Estimates for ideal, clean interfaces

Formula	Functional	Remark	Work of separation [J/m²]
CsCl-type HoHg(100) on a cubic LuNiSb(110) substrate	estimated r2SCAN+rVV10	this method failed a lab check: work of separation	2.37
P21/m TaSe3(001) on Fm-3m Cu(100)	estimated r2SCAN+rVV10	-	1.52
K(110) on top of GeO2(101) (rutile type)	estimated r2SCAN+rVV10	this method failed a lab check: a work of adhesion's change between two substrates	1.26
cubic ScPd3(100) on a cubic Si(100) substrate	estimated r2SCAN+rVV10	this method failed a lab check: work of separation	4.57
orthorhombic AgCu2PS4(010) on a rock-salt KF(100) substrate	estimated r2SCAN+rVV10	-	0.26
CoAl(110) on top of rock salt-structured NbN(001)	estimated r2SCAN+rVV10	this method has passed no lab check, and failed one on pairs that react	2.59
orthorhombic Pt2Ge3(201) on a trigonal MgBr2(0001) substrate	estimated r2SCAN+rVV10	this method failed a lab check: work of separation	0.25
monoclinic MoO2(10-1) on an antifluorite Li2O(111) substrate	estimated r2SCAN+rVV10	this method failed a lab check: work of separation	0.58
tetragonal TiAl3(112) on a cubic RuAl(110) substrate	estimated r2SCAN+rVV10	-	4.48
Pmmn Ag3Sn(100) on Cmmm Ta5B6(010)	estimated r2SCAN+rVV10	-	2.64
fluorite-type PrH2(111) on a bcc W(110) substrate	estimated r2SCAN+rVV10	-	2.74
Fm-3m Cs2ZrCl6(111) on P-62m CaAgAs(10-10)	estimated r2SCAN+rVV10	-	0.44
antifluorite Rh2P(111) on a tetragonal Ti5Se4(110) substrate	estimated r2SCAN+rVV10	-	1.76
hexagonal ScB2(10-11) on a cubic ZnS(110) substrate	estimated r2SCAN+rVV10	this method failed a lab check: work of separation	1.41
WC-type MoP(10-10) on a WC-type ZrTe(11-20) substrate	estimated r2SCAN+rVV10	-	2
L12 NbRh3(110) on a cubic LaH2(110) substrate	estimated r2SCAN+rVV10	-	3.51